SrNaSF in P4/nmm, (102) surface, from the bulk band edges by ML-r2SCAN meta-GGA → ionisation energy 4.57 eV
Ba₃BO₄F(100) surface in I4/mcm, from the bulk band edges by ML-HSE06 hybrid DFT → ionisation energy 3.64 eV
ordered AlSb₀.₅P₀.₅(110) surface in I-42d, from the bulk band edges by ML-HSE06 hybrid DFT → ionisation energy 5.60 eV
Ba₂WO₅(001) surface in C2/c, from the bulk band edges by ML-HSE06 hybrid DFT → ionisation energy 4.55 eV
RbSnGeSiP3 in I4/m, (110) surface, from the bulk band edges by ML-HSE06 hybrid DFT → ionisation energy 3.82 eV
Ba₄Mn₂O₇(201) surface in Cmce, from the bulk band edges by ML-HSE06 hybrid DFT → ionisation energy 3.97 eV
ZnCoO₂(116) surface in I-42d, from the bulk band edges by ML-HSE06 hybrid DFT → ionisation energy 6.06 eV
high-pressure (VO)₂P₂O₇(021) surface, from the bulk band edges by ML-r2SCAN meta-GGA → ionisation energy 7.40 eV
KBaInP₂(111) surface in C2/m, from the bulk band edges by ML-r2SCAN+rVV10 → ionisation energy 3.00 eV
ZnAl₂SnAs₄(102) surface in I-42m, from the bulk band edges by ML-r2SCAN meta-GGA → ionisation energy 5.30 eV
Y₂TiO₅(110) surface in C2/c, from the bulk band edges by ML-r2SCAN meta-GGA → ionisation energy 6.49 eV
LuBi₈In₇O₂₄(100) surface in P1, from the bulk band edges by ML-HSE06 hybrid DFT → ionisation energy 6.47 eV
CuFeRh₄Se₈(110) surface in F-43m, from the bulk band edges by ML-r2SCAN meta-GGA → ionisation energy 5.43 eV
BaFe2O6 in P-31m, (10-10) surface, from the bulk band edges by ML-r2SCAN meta-GGA → ionisation energy 6.14 eV
BaGeF6 in P-1, (01-1) surface, from the bulk band edges by ML-r2SCAN+U → ionisation energy 9.72 eV
Mg5Se3S2 in R-3m, (0001) surface, from the bulk band edges by ML-HSE06 hybrid DFT → ionisation energy 6.40 eV
Li6NIBr2 in C2/m, (31-2) surface, from the bulk band edges by ML-HSE06 hybrid DFT → ionisation energy 5.12 eV
Ba6LuAl9O21 in P-1, (100) surface, from the bulk band edges by ML-r2SCAN meta-GGA → ionisation energy 5.14 eV
Fe₂HfO₅(100) surface in C2/c, from the bulk band edges by ML-HSE06 hybrid DFT → ionisation energy 7.23 eV
ordered In₀.₅Ga₀.₅P(101) surface in I-42d, from the bulk band edges by ML-HSE06 hybrid DFT → ionisation energy 5.23 eV
Pb₂PtBr₆(010) surface in P2₁/c, from the bulk band edges by ML-r2SCAN+rVV10 → ionisation energy 6.70 eV
Ca₂OSe(101) surface in P4/nmm, from the bulk band edges by ML-HSE06 hybrid DFT → ionisation energy 5.24 eV
Mg₆Ti₂MnW₃O₂₃(010) surface in P-1, from the bulk band edges by ML-r2SCAN+U → ionisation energy 7.10 eV
ordered Ga₀.₅Al₀.₅Se(110) surface in I4/mcm, from the bulk band edges by ML-r2SCAN meta-GGA → ionisation energy 4.70 eV
Rb2SiSe4 in C2/m, (023) surface, from the bulk band edges by ML-r2SCAN+rVV10 → ionisation energy 4.67 eV
SrSi(AsO₄)₂(001) surface in C2/m, from the bulk band edges by ML-HSE06 hybrid DFT → ionisation energy 5.61 eV
Lu₂(SO₄)₃(10-11) surface in R-3c, from the bulk band edges by ML-r2SCAN meta-GGA → ionisation energy 8.31 eV
SrCu₂Se₂(111) surface in Pnma, from the bulk band edges by ML-r2SCAN+rVV10 → ionisation energy 4.04 eV
Bi₂W₃O₁₂(20-21) surface in P6₃, from the bulk band edges by ML-HSE06 hybrid DFT → ionisation energy 8.35 eV
RbClO3 in Pnma, (001) surface, from the bulk band edges by ML-r2SCAN meta-GGA → ionisation energy 6.72 eV
CaVO2(PO4) in P21/c, (010) surface, from the bulk band edges by ML-HSE06 hybrid DFT → ionisation energy 8.45 eV
Tl₂NiGeO₆(100) surface in P2₁/c, from the bulk band edges by ML-HSE06 hybrid DFT → ionisation energy 7.40 eV